Surrogate-model predictions

ML-r2SCAN+rVV10 gives a cubic ScPt3(110)/tetragonal AgLaOS(001) stack (remark: this method failed a lab check: work of separation) a work of separation per unit area of 2.28 J/m2.

ML-r2SCAN+rVV10 gives a cubic LaRh2(111)/cubic TbHg(110) stack a work of separation per unit area of 2.53 J/m2.

ML-r2SCAN+rVV10 predicts that F-43m HoNiSb(110) on P-4m2 Si3Ge(112) [diamond structure (110)] has a work of separation per unit area of 2.14 J/m2.

ML-r2SCAN+rVV10 gives a tetragonal FeNi(001)/rhombohedral NaNO3(0001) stack (remark: this method failed a lab check: work of separation) a work of separation per unit area of 2.06 J/m2.

ML-r2SCAN+rVV10 gives a cubic SrZrO3(100)/cubic AlAs(100) stack a work of separation per unit area of 1.88 J/m2.

ML-r2SCAN+rVV10 predicts that a hexagonal CdS(11-20)/SiO2(001) (I-42d) stack has a work of separation per unit area of 1.48 J/m2.

ML-r2SCAN+rVV10 gives P21/c MoO2(10-1) on P63/mmc Ti3Al(10-10) a work of separation per unit area of 4.81 J/m2.

ML-r2SCAN+rVV10 gives P4/nmm PrOCl(001) on Cmcm BaZnOS(010) a work of separation per unit area of 0.46 J/m2.

ML-r2SCAN+rVV10 predicts that P3112 V6C5(0001) on P63/mmc AlTi4N3(0001) has a work of separation per unit area of 6.65 J/m2.

ML-r2SCAN+rVV10 gives the interface between Pt3Sn(111) and baddeleyite-structured ZrO2(001) (remark: this method failed a lab check: a work of adhesion's change between two substrates) an interface separation energy of 1.16 J/m2.

ML-r2SCAN+rVV10 gives a CsCl-type TiTc(110)/hexagonal Ru(10-10) stack a work of separation per unit area of 5.63 J/m2.

ML-r2SCAN+rVV10 predicts that Fmmm Cs2P3(111) on P-3m1 SrMg2As2(10-11) has a work of separation per unit area of 0.37 J/m2.

ML-r2SCAN+rVV10 gives a trigonal SrMg2As2(0001)/cubic GaP(100) stack a work of separation per unit area of 1.22 J/m2.

ML-r2SCAN+rVV10 predicts that a hexagonal Nb2AlC(10-10)/cubic ScPtSb(110) stack (remark: this method failed a lab check: work of separation) has a work of separation per unit area of 1.89 J/m2.

ML-r2SCAN+rVV10 gives a CrB-type TaB(010)/HfO2(010) (Pbca) stack (remark: this method failed a lab check: work of separation) a work of separation per unit area of 3.22 J/m2.

ML-r2SCAN+rVV10 gives Pmmn Cu3Sn(100) on Cmc21 Zn2PN3(100) (remark: this method failed a lab check: work of separation) a work of separation per unit area of 1.36 J/m2.

ML-r2SCAN+rVV10 gives a hexagonal Nb3Se4(11-20)/hexagonal InN(10-10) stack (remark: this method failed a lab check: work of separation) a work of separation per unit area of 1.33 J/m2.

ML-r2SCAN+rVV10 predicts that Fm-3m Co2FeAl(110) on Pnma CaZrO3(001) (remark: this method failed a lab check: work of separation) has a work of separation per unit area of 1.45 J/m2.

ML-r2SCAN+rVV10 predicts that a NaCl-type ThP(100)/tetragonal BaZrN2(001) stack (remark: this method failed a lab check: work of separation) has a work of separation per unit area of 1.47 J/m2.

ML-r2SCAN+rVV10 predicts that a tetragonal NbP(101)/orthorhombic SrCaSn(001) stack (remark: this method failed a lab check: work of separation) has a work of separation per unit area of 1.85 J/m2.

ML-r2SCAN+rVV10 predicts that Fm-3m Na2Te(110) on Fm-3m GeTe(110) has a work of separation per unit area of 0.39 J/m2.

ML-r2SCAN+rVV10 predicts that the interface between Mo(110) and YB6(111) (remark: this method has passed no lab check, and failed one on pairs that react) has an interface separation energy of 3.63 J/m2.

ML-r2SCAN+rVV10 gives a cubic Laves phase NdMg2(111)/cubic BP(111)B stack (remark: this method failed a lab check: work of separation) a work of separation per unit area of 2.87 J/m2.

ML-r2SCAN+rVV10 gives a cubic perovskite KMgH3(110)/tetragonal InGaAs2(001) [zincblende (100)] stack a work of separation per unit area of 0.93 J/m2.